| Formula | Symmetry | System | Theory | Remark | Result |
|---|---|---|---|---|---|
| Re | P63/mmc, #194 | Hf as a dilute alloying solute | ML-DFT-r2SCAN | - | enthalpy of solution from the pure element 0.28 eV |
| Ca2GaIn6Pd6Pt | P-1, #2 | - | ML-DFT-r2SCAN | - | predicted band gap 0.00 eV |
| amorphous Sn37As34Ga29 oxide | - | - | ML-r2SCAN+rVV10 | a learned potential made the glass | mass density 5.39 g/cm3 |
| Ag | - | Bi as a dilute alloying solute | ML-DFT-r2SCAN | - | enthalpy of solution from the pure element 0.58 eV |
| F4Na2Pt | P4/ncc, #130 | - | ML-DFT-r2SCAN | without LO-TO splitting | highest phonon wavenumber at q = 0 (without LO–TO splitting) 547 cm-1 |
| Au2CuGeRhSi | P63mc, #186 | (0001) facet | ML-DFT-r2SCAN | - | energy of hydrogen adsorption with the regularized-restored SCAN (r²SCAN) functional 0.06 eV |
| Bi2In6S6Te9Zn3 | Cc, #9 | - | ML-DFT-HSE06 | - | optical permittivity ε_opt 8.2 |
| LiLa3O5 | Pna21 | (210) surface | ML-DFT-r2SCAN | - | surface energy γ 0.90 J m-2 |